# Learned estimates of DFT results for real and hypothetical materials (not calculations)

formula, functional, remark, interfacial work of separation [J/m2]
Fm-3m ScSb(100) on Fm-3m Na2Te(111), ML-r2SCAN+rVV10, this method failed a lab check, 0.37